Surrogate-model predictions

Calculations on Y on the Si sublattice adjacent to N occupying one O site in alpha-quartz SiO2 [P3221] with ML-predicted HSE06 yield a binding energy of the neutral pair of 1.69 eV.
With estimated HSE06, we obtain for a nearest-neighbor pair of a Mg_Sn substitution and substitutional C on the O sublattice in rutile SnO2 a stabilization energy of the pair in C_O(+6) + Mg_Sn(-2) → C_O–Mg_Sn(+4) of 5.44 eV.
With ML-HSE06, we obtain for a complex of Mn substituting for Al and an O atom occupying a N site in wurtzite AlN a E_B (neutral) of 4.12 eV.
Calculations on N on C's site next to Sb on C's site in 4H-SiC with ML-HSE06 yield a binding energy evaluated at mid-gap of -0.24 eV.
With estimated HSE06, we obtain for In on Zr's site next to interstitial Cl in m-ZrO2 (remark: shallow levels aren't counted) a thermodynamic charge transition level (-1/-2) from the valence band of 3.82 eV.
With estimated HSE06, we obtain for a nearest-neighbor pair of yttrium replacing a gallium atom and carbon substituting for nitrogen in wurtzite GaN [P63mc] a neutral binding energy of 0.18 eV.
With estimated r2SCAN, we obtain for S(i), q = 0 in rhombohedral LaAlO3 an activation energy for migration of 1.18 eV.
Calculations on Ta in place of one Hf atom paired with W in place of one Hf atom in ferroelectric orthorhombic HfO2 with ML-HSE06 yield a complex binding energy, Ta_Hf(+1) + W_Hf(0) → Ta_Hf–W_Hf(+1) of 0.16 eV.
Calculations on substitutional F on the O site in the first coordination shell of substitutional Re on the Al site in theta-Al2O3 with surrogate HSE06 (remark: shallow levels aren't counted) yield a E(+1/0) − E_VBM of 4.62 eV.
Calculations on F on O's site next to interstitial Li in wurtzite ZnO [P63mc] with ML-HSE06 yield a binding energy (positive if they attract) (between neutral defects) of -0.54 eV.
With estimated HSE06, we obtain for a nearest-neighbor pair of interstitial Cr and Sb replacing a Si atom in diamond cubic Si [Fd-3m] a pair binding energy (Sb_Si(+1) + Cr_i(0) → Sb_Si–Cr_i(+1)) of 0.08 eV.
With ML-r2SCAN, we obtain for the interstitial F atom with charge +1 in bulk 2H-WSe2 a migration barrier of 1.46 eV.